Neither calculated nor measured, every value below is a machine-learned model's estimate of what the named method would find. Some random noise has been added.

What does ML-HSE06 give for the interstitial trapping energy of a single Nb interstitial added to the vacancy-centred Al3V cluster in silicon (remark: all defects neutral)? 2.0 eV.
If you need the relaxed work of separation for Pt(111) bonded to GeO2(110) (rutile structure) with 9.8 atoms of H per square nanometre in between (remark: not checked against measurements), ML-r2SCAN gives 0.1 J/m2.
The table lists the ML-HSE06 pairwise binding energy for the 1NN complex of W at an interstitial site with Ga at a site normally held by Si in silicon (remark: all defects neutral) as 1.6 eV.
Going by ML-HSE06, the binding energy (drop in energy from two distant neutral defects to one neutral pair) for Ti at a site normally held by In as a nearest neighbour of Au substituting for In in InGaAs2 should be about 0.5 eV.
When the Zn_i defect at the RhO2/Ge(111) interface (remark: an idealized interface) is treated with ML-r2SCAN, the best-site segregation energy is -3.1 eV.
Q: What is the ML-r2SCAN relaxed film-substrate work of separation for a film of Cu(111) on rock salt-type HfN(001) with F impurities at 7.8e14 cm⁻² at the interface (remark: not checked against measurements)? A: 0.3 J/m2.
Within the ML-r2SCAN approximation, the segregation energy (minimum dopant energy over interface sites minus its energy within the semiconductor) for Bi substituting for Si at the interface that Si(001) forms with NbS (remark: an idealized interface) takes the value -1.7 eV.
We consider a vacant site bordered by one Be and three Bi in substitutional positions in Ge, for which the ML-HSE06 vacancy-dopant cluster binding energy (amount by which the neutral cluster lies below all its isolated neutral parts) is about 5.5 eV.
Property: interfacial dopant segregation energy; system: the Nb_i defect at the interface that Si(001) forms with amorphous Sc0.9Hf0.1O1.55 (remark: an idealized interface; a learned potential made the glass); ML-r2SCAN value: 0.4 eV.
With exchange and correlation described by ML-HSE06, the defect binding energy (pair and separate parts all uncharged, positive means bound) for the first-neighbour pair formed by Ag on the Ge sublattice and one Al atom in an interstitial position in SiGe, ordered as zinc blende (the real alloy is random) is 2.9 eV.
We report the ML-HSE06 binding energy (energy released when two neutral defects form a neutral pair) for the Ge_Be substitutional defect next to the Nb_i defect in wurtzite BeO as about 0.35 eV.
The ML-HSE06 value of the defect-defect binding energy for a complex of the As-on-P substitution and F occupying one P site at nearest-neighbour separation in InP (remark: all defects neutral) is 0.4 eV.
Note that the ML-r2SCAN segregation energy (final minus initial energy as the dopant leaves the semiconductor interior for the best interface site) for Hf5Si3 on Si(111) with N on a host lattice site at the interface (remark: an idealized interface) is -3.9 eV.
ML-r2SCAN relaxed separation energy per unit area for an interface holding C at 10.5 atoms per nm² between CuPd(110) and Hf-ended SrHfO3(101) (orthorhombic perovskite structure) (remark: not checked against measurements): 0.7 J/m2.
